Values estimated by a neural network for materials that may not exist (not simulated directly)

crystal  symmetry  method  result
Ta(110) bonded to rutile-structured SnO$_2$(100)  -  ML-r2SCAN+rVV10 with HSE06 band edges  n-type Schottky barrier height -0.48 eV
intermetallic La$_2$Sc$_4$Ga$_3$Sn$_3$  R$\bar{3}$m  ML-r2SCAN  Drude plasma frequency 2.21 eV